ML estimates:

| Crystal | Space group | Functional | Poisson's ratio |
|---|---|---|---|
| ZnBe<sub>4</sub>Te<sub>5</sub> | No. 4 | ML-r2SCAN+rVV10 | 0.234 |
| ScZrLa | No. 164 | ML-DFT-r2SCAN | 0.264 |
| YScSn<sub>2</sub>Ir<sub>2</sub>Ru<sub>2</sub> | No. 65 | ML-DFT-r2SCAN | 0.286 |
| Na2SrNb6Cl18 | R-3 | ML-DFT-r2SCAN | 0.261 |
| AlSbP<sub>3</sub> | No. 62 | ML-DFT-r2SCAN | 0.250 |
| Mg<sub>4</sub>Sn<sub>2</sub>N | No. 141 | ML-DFT-r2SCAN | 0.259 |
| Mg<sub>10</sub>Ga<sub>20</sub>Co<sub>2</sub>Pd<sub>3</sub> | No. 186 | ML-DFT-r2SCAN | 0.307 |
| pentlandite-type Co<sub>8</sub>RhS<sub>8</sub> | - | ML-DFT-r2SCAN | 0.235 |
| Sc<sub>2</sub>Mg<sub>2</sub>HfTl<sub>6</sub> | No. 83 | ML-DFT-r2SCAN | 0.326 |
| La<sub>6</sub>As<sub>3</sub>SeS<sub>2</sub> | No. 123 | ML-r2SCAN+rVV10 | 0.258 |
| Ca4Ge8PdAu7 | Imm2 | ML-DFT-r2SCAN | 0.394 |
| Ni<sub>9</sub>ZnSb<sub>2</sub> | No. 123 | ML-DFT-r2SCAN | 0.303 |